Surrogate-model predictions

Q: What does ML-HSE06 give for Br interstitial migration in GeO₂ [#136] (rutile, q=-1)?
A: The migration barrier is 0.54 eV.

Q: What does estimated r²SCAN give for Au migration by the interstitial mechanism in InP [F-43m] (zinc-blende, charge -1)?
A: The migration barrier is 0.73 eV.

Q: What does ML-r²SCAN give for Ca interstitial migration in BN [#216] (zinc-blende, q=+2)?
A: The migration barrier is 1.93 eV.

Task: estimate the estimated HSE06 result for Ge interstitial migration in AlAs (q=-2).
Answer: migration barrier 1.04 eV